Estimates from a network trained on simulations (not simulated directly).

We ran ML-r2SCAN+U on LiMgVO4 (space group I-4) (remark: without LO-TO splitting) and found that its ω_max(Γ) is 892 cm⁻¹.
When LiMn2P5O16 (space group Pc) is calculated with ML-r2SCAN+U, the formation energy from the elements is -2.38 eV atom⁻¹.